Estimates, from a fitted model

For each compound: ML-estimated lattice constant [Å]; ML-estimated volume per atom [Å³]; ML-estimated modulus of compression [gigapascals]
Pr3Sc2Bi3O12 (space group Ia-3d): 11.82 15.1 100
Sr1.55La0.45MnO4 (space group I4/mmm): 4.216 13.2 120
rhombohedral As₃SnInTeSe (space group R3̄m, no. 166): 5.155 27 36
LuB3H12 (space group Fm-3c): 9.96 10.8 19
hexagonal ZnNiSn (space group P6₃/mmc, no. 194): 5.401 16.2 110
tetragonal Gd₂SbGe₂ (space group P4/mbm, no. 127): 6.31 24 73
tetragonal PrSc₀.₉₀₂₅Ti₀.₀₄₇₅Sb (space group I4/mmm, no. 139): 4.587 27 66
rhombohedral Mn₀.₃₆₄₈Fe₀.₀₁₅₂Pb₀.₄₃Bi₂.₁₉Te₄ (space group R3̄m, no. 166): 4.398 33 36
hexagonal ScV₆Bi₁.₂Sn₄.₈ (space group P6/mmm, no. 191): 5.735 18.3 110
cubic HoB₆ (space group Pm3̄m, no. 221): 4.092 9.7 170
cubic Mn₃CrN (space group Pm3̄m, no. 221): 3.890 11.3 150
cubic Ba₃Cr₂(GeO₄)₃ (space group Ia3̄d, no. 230): 11.63 14.0 110
tetragonal K₄C₄H₂P₂O (space group P4̄2₁m, no. 113): 9.74 21 15
tetragonal Ca₇Sn₁₃Pd₄ (space group P4/m, no. 83): 10.21 25 60
Ba2SrTeO6 (space group Fm-3m): 7.76 15.8 110
rhombohedral Ca₃DyIrO₆ (space group R3̄c, no. 167): 9.57 12.9 140
Cs3Pb4C3O9F5 (space group P63mc): 5.403 17.7 34
rhombohedral YNiPd₄Ge₂ (space group R3̄m, no. 166): 6.78 15.9 140
In0.15Ga0.85F3 (space group R-3c): 5.235 12.1 29
tetragonal Mg₃Nb (space group I4/mmm, no. 139): 4.219 20 64
tetragonal Fe₅B₂.₄P₀.₆ (space group I4/mcm, no. 140): 6.178 9.5 210
tetragonal RbNdO₄ (space group P4/nbm, no. 125): 5.095 16.7 52
Ni0.36Au0.64 (space group Fm-3m): 3.626 14.7 180
Zn0.54Fe0.46Cu2GeSe4 (space group I-42m): 5.685 22 66